The following values are all machine-learning estimates of the named functional's results, rather than calculations or measurements. Some random noise has been added.

For reference, the ML-predicted DFT-HSE06 pair binding energy for an extra B atom on the monolayer in the first coordination shell of N on the Se sublattice in single-layer tungsten diselenide (remark: all defects neutral) is about 2.12 eV.
Going by ML-predicted DFT-HSE06, the binding energy of the complex for neutral pair from neutral constituents (energy released on pairing) for a nickel–phosphorus defect pair (Ni_i–P_C) in zinc-blende SiC should be about 1.04 eV.
Evaluating the association energy (neutral defects, positive if bound) for interstitial Hf next to interstitial Sc in α-quartz SiO2 (P3221) with ML-predicted DFT-HSE06 gives about 0.61 eV.
With the ML-predicted DFT-HSE06 functional, the complex binding energy for neutral defects (isolated defects minus complex) for a Bi substitutional on O neighboring the Zn vacancy in ZnGaInO4 (P2/m, alloy in an ordered configuration) works out to 5.3 eV.
With the ML-predicted DFT-HSE06 functional, the Eb (neutral pair from neutral constituents, positive if bound) for the (Fe_Ga + W_In) complex in CuAu-I ordered GaInAs2 (P-4m2, #115, an ordered alloy) works out to 0.56 eV.
In the case of the nearest-neighbour pair of the Si-on-S substitution and a single Na adatom in single-layer molybdenum disulfide, the binding energy (separated minus paired, all defects neutral) from ML-predicted DFT-HSE06 is 2.37 eV.
The ML-predicted DFT-HSE06 binding energy (positive if they attract) (between neutral defects) for the vacancy-sodium pair (V_Si–Na_Si) in β-silicon nitride is about 3.80 eV.
ML-predicted DFT-HSE06 pair stabilization energy (energy saved by combining two neutral defects into a neutral complex) for S substituting for Se and the V_Se defect in adjacent positions in the single-layer molybdenum diselenide lattice: about 0.7 eV.
